According to ML-r2SCAN meta-GGA, Gd<sub>4</sub>Cu<sub>2</sub>S [I4/mmm] has a logarithmic volume derivative of the magnetic moment of 0.1. According to ML-r2SCAN meta-GGA, WPt<sub>2</sub>Cu [P4/mmm] has an intensity reflection coefficient at 550 nm of 58 %. According to ML-r2SCAN meta-GGA, La<sub>2</sub>Ir<sub>4</sub>SiAs<sub>3</sub> [P-4m2] has an atomisation energy per atom of 5.9 eV/atom. According to ML-r2SCAN+rVV10, CH<sub>6</sub>Cl<sub>6</sub>O<sub>5</sub> [P-1] has a Poisson's ratio of 0.31. At the ML-r2SCAN meta-GGA level, Sc<sub>2</sub>TiO<sub>5</sub> [Pnma] shows a vibrational contribution to the free energy at 600 K of -32 meV per atom. According to ML-r2SCAN+rVV10, Al<sub>2</sub>Zn<sub>2</sub>CuNiPdPt [C2] has a real relative permittivity (n² − k²) at 633 nm of -7. At the ML-r2SCAN meta-GGA level, CsEr<sub>2</sub>Cu<sub>3</sub>S<sub>5</sub> [Cmcm] shows a binding energy of the hole polaron of 48 meV. At the ML-r2SCAN meta-GGA level, OsB2N6 [Fmm2] shows a transverse sound velocity of 4.2 km/s.